Predictions of a model fitted to DFT for possibly hypothetical materials (not calculations).

When InSi2Sb (P-3m1) is calculated with ML-r²SCAN+rVV10, the bulk modulus K is 52 GPa.
We ran ML-r²SCAN+rVV10 on C12H22O6Zn (P-1) and found that its predicted electronic band gap is 4.5 eV.
We ran ML-DFT-r2SCAN on CdSb32O47 (P1) and found that its predicted electronic band gap is 2.2 eV.
We ran ML-r²SCAN+rVV10 on the (110) surface of YGaAlN3 (Cc) and found that its surface energy σ is 1.8 J/m^2.
When Ti4Mn3MoN7 (titanium manganese molybdenum nitride) (Pmm2) is calculated with ML-r²SCAN, quasi-harmonic to first order, the average linear CTE at 300 K (r2SCAN) is 8 ×10⁻⁶ K⁻¹.
We ran ML-r²SCAN+rVV10 with HSE06 band edges on PtS(101)/MgB9N(10-11) and found that its valence-band offset (PtS minus MgB9N) is 0.1 eV.
We ran ML-r²SCAN+rVV10 on LaMg3(111) with a Pd4S(110) overlayer (remark: this method failed a lab check) and found that its ideal work of separation is 4.0 J/m^2.
When Pr2SbNbO8 (C2) is calculated with ML-r²SCAN, quasi-harmonic to first order, the average linear CTE at 300 K (r2SCAN) is 10 ×10⁻⁶ K⁻¹.